Compound, Space group, Case, Theory, Remark, Result
Mg2Sb3(BF4)4F9, P3, (2-1-11) surface, ML-r²SCAN+rVV10, -, surface energy 0.3 J/m2
BiScVSe3, P-3m1, -, ML-r²SCAN+D4, -, shear modulus 18 GPa
amorphous As55La25Ti20 oxide, -, -, ML-r2SCAN meta-GGA, a learned potential made the glass, predicted gap with tail states 3.3 eV
Sn(110)/InF3(0001), -, -, ML-r²SCAN+rVV10 with HSE06 band edges, this method failed a lab check, electron barrier 1.0 eV
Ba2Mg12Ag7, P-6, -, ML-r2SCAN meta-GGA, -, plasma frequency 4.1 eV
"a-SiO2/(Sb,In)Ox/a-HfO2 (Sb:In = 75:25 in the interlayer)", -, -, ML-r2SCAN meta-GGA, a learned potential made the glass; this method failed a lab check; the HfO2 is largely crystalline, threshold shift -0.17 V
Rb2LiScAs2, P-4m2, -, ML-r²SCAN+rVV10, -, shear modulus 15 GPa
CaMg4Sb12, Pm, -, ML-r2SCAN meta-GGA, -, plasma frequency 2.1 eV
(001)-oriented HfNi5As surface, P2/m, -, ML-GGA-PBEsol, -, surface energy 1.5 J/m2
amorphous Al0.7Hf0.3O1.2N0.3 on Ga2AsP, -, -, ML-r²SCAN with hybrid band edges, a learned potential made the glass; this method failed a lab check, electron barrier 1.6 eV
Ca3(PO4)2 (tricalcium phosphate), Amm2, Ag(i) defect, "an ML model of the study of a defect (r²SCAN, against HSE06's band edges)", further charges may be stable, "defect's formation energy in mid-gap, under the growth that favours it 3.2 eV"
two-layer MnAsSe3 slab, -, -, ML-r²SCAN+rVV10, this method failed a lab check, work of separation 0.29 J/m²
I4/mmm Ca4Bi2O(001) on P21/c TaON(111), -, -, ML-r²SCAN+rVV10, this method failed a lab check, work of separation 0.9 J/m²
FeAl2PO6, R3, -, ML-r²SCAN+U, -, bulk modulus 203 GPa
NaCs3Ru2(SO4)6, P-1, -, ML-r²SCAN+U, -, formation energy -1.7 eV/atom
a-Si0.52Hf0.21Lu0.17Sc0.1O1.865, -, -, ML-r²SCAN with HSE06's shift, a learned potential made the glass; this method failed a lab check, predicted Tauc gap 6.1 eV
MgMn31Si8O12, Pm, (100) surface, ML-RPBE, -, adsorption energy of H by RPBE -0.4 eV
Cr(110)/Si(111), -, -, ML-r²SCAN+rVV10 with HSE06 band edges, this method failed a lab check, electron barrier 0.5 eV
Sr10Al3Zn3P3Se17, R3c, -, ML-HSE06 hybrid DFT, -, electronic permittivity 5.6
Ca6Ti9InNi3Pd15, Ima2, -, ML-r2SCAN meta-GGA, -, plasma frequency 2.0 eV
MgNiPt2O6, Cmmm, -, ML-HSE06 hybrid DFT, -, electronic permittivity 6.3
VScCoIr5, P1, -, ML-r2SCAN meta-GGA, -, shear modulus 134 GPa
C4H20MnN4Se2, C2/c, "neutral V(Mn) defect, at the Mn-rich extreme", ML-r²SCAN+rVV10, -, formation energy 3.0 eV
F-43m BN(110) on Pm-3m Mg3NF3(100), -, -, ML-r²SCAN+rVV10 with HSE06 band edges, -, valence offset (film less substrate) -0.1 eV